Machine-learning estimates, not calculations

Crystal  Space group  Case  Functional  Result
α-quartz GeO2  -  Mg on the Ge site beside an In atom occupying a Ge site  ML-predicted HSE06  association energy for In_Ge(-1) + Mg_Ge(-2) → In_Ge–Mg_Ge(-3) -1.55 eV
wurtzite AlN  P63mc  1NN complex of Sc occupying one Al site with Mg on the Al sublattice  ML-predicted HSE06  binding energy of the -1 complex 0 eV
monoclinic Ga2O3  -  K in place of one Ga atom next to a Re_Ga substitution  surrogate HSE06  binding energy (positive if they attract) (Fermi level at the conduction band's bottom) 0.35 eV
polar orthorhombic HfO2  -  Lu on Hf's site next to Sc on Hf's site  surrogate HSE06  association energy for Lu_Hf(0) + Sc_Hf(0) → Lu_Hf–Sc_Hf(0) 0.83 eV
diamond (C)  -  interstitial Cu next to interstitial Na  estimated HSE06  defect-pair binding energy for Cu_i(-1) + Na_i(+1) → Cu_i–Na_i(0) 2.3 eV
bixbyite In2O3  Ia-3  Sn occupying one In site and Se occupying one O site side by side  ML-predicted HSE06  binding energy for all-neutral constituents -0.01 eV
baddeleyite (ZrO2)  -  1NN complex of the Ni_Zr substitutional defect with Mg occupying one Zr site  ML-HSE06  binding energy associated with Mg_Zr(-2) + Ni_Zr(0) → Mg_Zr–Ni_Zr(-2) 0.48 eV
Si-I  -  interstitial Na next to interstitial Si  estimated HSE06  binding energy (positive if they attract) (Fermi level at the valence band's top) -0.43 eV
wurtzite ZnO  -  Be on Zn's site next to N on O's site  ML-estimated HSE06  binding energy (positive if they attract) (Be_Zn(+1) + N_O(+3) → Be_Zn–N_O(+4)) 1.03 eV
α-quartz SiO2  P3221  B replacing a Si atom paired with interstitial Cu  ML-predicted HSE06  binding energy in the neutral charge state 6.24 eV
CuAu-I ordered InGaAs2  P-4m2  Si_Ga-Cl_i complex, an ordered alloy  ML-HSE06  complex binding energy, Si_Ga(+1) + Cl_i(-1) → Si_Ga–Cl_i(0) 0.56 eV
4H-SiC  -  P on Si's site next to interstitial Mn  ML-predicted HSE06  binding energy with the Fermi level at the valence band's top -1.12 eV
litharge-type SnO  -  indium replacing a tin atom next to manganese substituting for tin  ML-HSE06  fixed-charge binding energy for In_Sn(-1) + Mn_Sn(0) → In_Sn–Mn_Sn(-1) 0.07 eV
rutile SnO2  -  C_O-H_i pair  ML-HSE06  neutral-state association energy 1.89 eV
alpha-Al2O3  -  substitutional gallium on the aluminum sublattice next to interstitial chlorine  ML-HSE06  binding energy (positive if they attract) (Ga_Al(0) + Cl_i(+1) → Ga_Al–Cl_i(+1)) 0.21 eV
zinc-blende ZnS  F-43m  nitrogen replacing a sulfur atom next to a Na_Zn substitution  estimated HSE06  binding energy (positive if they attract) (Fermi level at the conduction band's bottom) -0.24 eV
wurtzite GaN  P63mc  Cu atom occupying a Ga site paired with a F atom at an interstitial site  estimated HSE06  binding energy of the complex formed via Cu_Ga(0) + F_i(-1) → Cu_Ga–F_i(-1) 0.97 eV
orthorhombic Si2N2O  -  nearest-neighbour pair of Ni at an interstitial site and the Ti-on-Si substitution  estimated HSE06  binding energy, neutral complex from neutral partners 0.57 eV
InGaZnO4  P2/m  vacancy on the In sublattice adjacent to Nb at a site normally held by Ga, an ordered alloy  ML-predicted HSE06  binding energy (positive if they attract) (Nb_Ga(+2) + v_In(-3) → Nb_Ga–v_In(-1)) 2.14 eV
2H-MoS2  P63/mmc  Al_Mo-B_Mo complex  surrogate HSE06  neutral-state association energy 0.71 eV
zinc-blende SiGe  -  single H atom replacing Si in the first coordination shell of a single As atom replacing Si, an ordered alloy  ML-estimated HSE06  defect-pair binding energy for As_Si(+1) + H_Si(-2) → As_Si–H_Si(-1) 0.67 eV
hafnon, HfSiO4  -  Re at a site normally held by Hf adjacent to the La-on-Hf substitution  surrogate HSE06  neutral-state association energy 3.89 eV
bulk hexagonal BN  -  S on N's site next to interstitial Cl  estimated HSE06  energy released by the reaction S_N(+1) + Cl_i(0) → S_N–Cl_i(+1) 0.42 eV